Surrogate-model predictions

{"formula": "polar orthorhombic HfO2", "case": "In on Hf's site next to Zr on Hf's site", "xc": "surrogate HSE06", "fixed-charge binding energy (q = -1) [eV]": 0.01}